Estimated by a model fitted to DFT

compound & functional & remark & result \\
\hline
ErMg(100) grown on La2Zr2O7(110) & surrogate r2SCAN+rVV10 & this method failed a lab check: work of separation & work of separation per unit area 1.39 J/m² \\
Fe(110) grown on Cu2O(110) & surrogate r2SCAN+rVV10 & this method failed a lab check: work of separation & work of separation per unit area 2.21 J/m² \\
Cu3Sn(021) grown on Ti3InN(100) & surrogate r2SCAN+rVV10 & - & work of separation per unit area 2.63 J/m² \\
NbAs2(001) grown on GaAs(110) & surrogate r2SCAN+rVV10 & this method failed a lab check: work of separation & work of separation per unit area 1.72 J/m² \\
P4/mmm MnPt(110) on R-3 CaSnO3(10-14) & surrogate r2SCAN+rVV10 & this method failed a lab check: work of separation & work of separation per unit area 1.76 J/m² \\
Ga(010)/BaO-terminated BaZrO3(001) (cubic perovskite structure) stack & surrogate r2SCAN+rVV10 & this method failed a lab check: a work of adhesion's change between two substrates & interface separation energy 0.83 J/m² \\
Os(0001) grown on ThNi2(10-11) & surrogate r2SCAN+rVV10 & - & work of separation per unit area 4.22 J/m² \\
Ir(111) grown on Ag2BaGeS4(001) & surrogate r2SCAN+rVV10 & this method failed a lab check: work of separation & work of separation per unit area 1.61 J/m² \\
Im-3m Cr(110) on Fm-3m SnTe(100) & surrogate r2SCAN+rVV10 & this method failed a lab check: work of separation & work of separation per unit area 2.34 J/m² \\
Pt2B(0001) grown on PbI2(0001) [4H polytype] & surrogate r2SCAN+rVV10 & this method failed a lab check: work of separation & work of separation per unit area 0.63 J/m² \\
P63/m Nb3Te4(10-10) on I41/a CaMoO4(001) & surrogate r2SCAN+rVV10 & this method failed a lab check: work of separation & work of separation per unit area 0.96 J/m² \\
ScB12(110) grown on Zr3GeO8(001) & surrogate r2SCAN+rVV10 & this method failed a lab check: work of separation & work of separation per unit area 2.58 J/m² \\